Rough figures, taken from calculations and perturbed at random

Within approximate HSE06, substitutional Lu on the Hf site as a nearest neighbour of N occupying one O site in monoclinic HfO2 (remark: the host may rearrange around Lu_Hf–N_O(+2); the host may rearrange around N_O(+3)) is found to have a complex binding energy, Lu_Hf(-1) + N_O(+3) → Lu_Hf–N_O(+2) of 0.99 eV.
Within approximate HSE06, Ge on Ga's site next to Si on Ga's site in β-Ga2O3 is found to have a binding energy (positive if they attract) (between neutral defects) of -0.81 eV.
A vacancy left by a missing Si atom adjacent to the N-on-C substitution in zinc-blende SiC was studied in approximate HSE06 (remark: v_Si can rearrange into a lower defect), where its binding energy for E_F pinned at the conduction band's bottom equals 2.09 eV.
N on S's site next to N on S's site in 2H-WS2 (P63/mmc) was studied in approximate HSE06 (remark: N_S–N_S(-2) has its parts in two layers), where its binding energy (positive if they attract) (N_S(-1) + N_S(-1) → N_S–N_S(-2)) equals -0.34 eV.
The Ge vacancy paired with a F_i interstitial in SiGe, ordered as zinc blende (the real alloy is random) was studied in approximate HSE06 (remark: v_Ge–F_i can rearrange into a lower defect; v_Ge(0) can rearrange into a lower defect; F_i can rearrange into a lower defect), where its binding energy (positive if they attract) (v_Ge(0) + F_i(-1) → v_Ge–F_i(-1)) equals 2.9 eV.
Within approximate HSE06, a single Mg atom replacing Si next to C on the N sublattice in beta-Si3N4 (remark: C_N–Mg_Si can rearrange into a lower defect) is found to have a binding energy (positive if they attract) (C_N(0) + Mg_Si(-2) → C_N–Mg_Si(-2)) of -0.71 eV.
Within approximate HSE06, the Mg_Al-V_Al complex in alpha-Al2O3 (R-3c) (remark: Mg_Al–v_Al(0) can rearrange into a lower defect; Mg_Al–v_Al can rearrange into a lower defect; the host may rearrange around v_Al(+1); v_Al can rearrange into a lower defect) is found to have a binding energy (positive if they attract) (Mg_Al(-1) + v_Al(+1) → Mg_Al–v_Al(0)) of 0 eV.
A nearest-neighbor pair of a Zr_Al substitution and a Si_Al substitution in wurtzite AlN (P63mc) was studied in approximate HSE06, where its stabilization energy of the pair in Si_Al(+1) + Zr_Al(-1) → Si_Al–Zr_Al(0) equals 1.34 eV.
The La_Zr-F_i complex in monoclinic ZrO2 was studied in approximate HSE06 (remark: the host may rearrange around La_Zr–F_i(0); the host may rearrange around F_i(0); F_i can rearrange into a lower defect), where its association energy for La_Zr(0) + F_i(0) → La_Zr–F_i(0) equals 2.6 eV.
The nearest-neighbour pair of Sc substituting for Ga and an empty Ga lattice site in wurtzite GaN was studied in approximate HSE06 (remark: Sc_Ga–v_Ga can rearrange into a lower defect), where its neutral binding energy equals 0.08 eV.
Within approximate HSE06, Al at a site normally held by Zn directly beside N on the O sublattice in wurtzite ZnO is found to have a fixed-charge binding energy for Al_Zn(+1) + N_O(-1) → Al_Zn–N_O(0) of 0.85 eV.
Hafnium in place of one silicon atom beside carbon substituting for oxygen in alpha-quartz SiO2 (P3221) was studied in approximate HSE06, where its stabilization energy of the pair in C_O(0) + Hf_Si(0) → C_O–Hf_Si(0) equals -0.34 eV.
Within approximate HSE06, a nearest-neighbor pair of substitutional titanium on the hafnium sublattice and a Ga_Hf substitution in HfZrO4 (Pc) (an ordered alloy) (remark: the host may rearrange around Ga_Hf–Ti_Hf(+2); the host may rearrange around Ga_Hf(+1)) is found to have a reaction energy gain for Ga_Hf(+1) + Ti_Hf(+1) → Ga_Hf–Ti_Hf(+2) of 0.26 eV.
Within approximate HSE06, the Al_Si-V_Si pair in diamond cubic Si (Fd-3m) is found to have a binding energy when E_F lies at mid-gap of 1.53 eV.
Within approximate HSE06, the first-neighbour pair formed by Si on the In sublattice and a single In vacancy in In0.5Ga0.5As, with In and Ga in alternate (001) planes (the real alloy is mostly random) (remark: v_In can rearrange into a lower defect) is found to have a complex binding energy, Si_In(+1) + v_In(-2) → Si_In–v_In(-1) of 0.32 eV.